Rough figures, taken from calculations and perturbed at random.

The approximate PBE0 (0/+2) transition level above the valence band for Cl on O's site next to F on O's site in alpha-Al2O3 (R-3c) is about 6.56 eV.
For carbon substituting for oxygen paired with hafnium substituting for zirconium in monoclinic ZrO₂, we find the approximate DFT (r2SCAN) (−2/+1) transition level above the valence band to be 2.36 eV.
In this work, the (0/+1) donor level above the valence band for Nb on Hf's site next to Y on Hf's site in monoclinic HfO2 (P21/c) at the approximate PBE0 level is about 0.2 eV.
The approximate hybrid DFT (HSE06) result for the (0/+1) donor level above the valence band of tin substituting for hafnium in m-HfO₂ is about 0.54 eV.
Note that the approximate hybrid DFT (HSE06) (+2/+3) triple donor level above the valence band for carbon substituting for oxygen paired with calcium substituting for aluminum in alpha-Al₂O₃ (remark: the host may rearrange around C_O–Ca_Al(+2); the host may rearrange around C_O–Ca_Al(+3)) is about 1.84 eV.
As for N on O's site next to Zn on Al's site in alpha-Al2O3 (R-3c) (remark: N_O–Zn_Al(+4) may not be converged; the host may rearrange around N_O–Zn_Al(+3)), the (+3/+4) transition level above the valence band with approximate PBE0 comes out at about 0.4 eV.
